crystal & space group & system & functional & IP [eV] \\
\hline
BaSrTi3O8 & R-3m & (0001) surface & ML-r²SCAN+rVV10 & 4.32 \\